Estimates, from a fitted model

For each compound: ML-estimated thermal conductivity [W/m·K]; ML-estimated bulk modulus K [GPa]; ML-estimated Debye temperature θ_D [K]; ML-estimated formation enthalpy [eV/atom]; ML-estimated coefficient of linear thermal expansion [10⁻⁶/K]
Rb₃Bi₂I₆Cl₃: 0.236 13.6 122 -1.15 33.5
P2₁/c KAsS₂: 1.52 15.3 190 -0.73 32.7
BaTiTe₃: 0.53 34.4 171 -1.26 20.5
I4̄ Li₂HgSiTe₄: 1.07 30.7 163 -0.53 12.2
CsInTeSe₄: 0.472 17.2 149 -0.61 22.5
Tm₂Si₂S₇: 1.92 53 283 -1.51 8.3
K₂Co₂OsF₁₀: 1.52 46.4 297 -2.42 17.1
K₂Ba₃Se₄: 1.29 27.4 184 -1.99 20.9